Predictions of a model fitted to DFT (not first-principles results):

Calculations on HfRu(110) (Pm3̄m)/CuAlS₂(101) (I4̄2d) with ML-r2SCAN+rVV10 with HSE06 band edges (remark: this method failed a lab check) yield an n-type SBH of 1.5 eV.

Calculations on Nb(110) (Im3̄m)/MgSe₂(100) (Pa3̄) with ML-r2SCAN+rVV10 with HSE06 band edges (remark: this method failed a lab check) yield an n-type SBH of 1.5 eV.